At the ML-r2SCAN level, Zr3Ti3ZnNi5 (C2) shows a plasma frequency of 2.1 eV.

At the ML-r2SCAN level, Ga and Sn on each other's sites in gallium tin oxide Ga2Sn2O3 (P-1) (charge: 0) shows an energy to exchange two nearby atoms of 0.6 eV.

At the ML-r²SCAN with HSE06 band edges level, Tb on the Nb site in strontium terbium niobium oxide Sr2TbNbO6 (Cm) (under the most favorable growth conditions for the defect) (remark: further charges may be stable) shows a formation energy with Fermi level in mid gap of 0.0 eV.

At the ML-r²SCAN+U level, a neutral Ru vacancy in Rb2RuO4 (P21/c) (Ru-rich) shows a defect formation energy of 5.4 eV.

At the ML-r2SCAN level, a dilute Sn solute in Cr (P6/mmm) shows a heat of solution from its element of 0.9 eV.

At the ML-r2SCAN level, intermetallic CaMg2Pd (Cmcm) shows a plasma frequency of 5.0 eV.

According to ML-r²SCAN+rVV10 with HSE06 band edges, Fm-3m CeO2(111) on Pn-3m SiC2N4(110) has a valence offset (film less substrate) of -0.3 eV.

At the ML-HSE06 + spin-orbit coupling level, the In0.25Ga0.75As0.375P0.625–InAlAs (In content 31.25%) heterointerface, coherently strained to (001)-oriented In0.5Al0.5P (remark: this method failed a lab check) shows an electron barrier from the first layer into the second of 0.2 eV.